Task: estimate the ML-r²SCAN with HSE06 band edges result for the InAlP2(110)/NbB interface (remark: this method failed a lab check).
Answer: electron barrier 1.01 eV

Task: estimate the ML-r²SCAN with HSE06 band edges result for the ZnO(0001)/Sc2Sb interface (remark: this method failed a lab check).
Answer: electron barrier -0.45 eV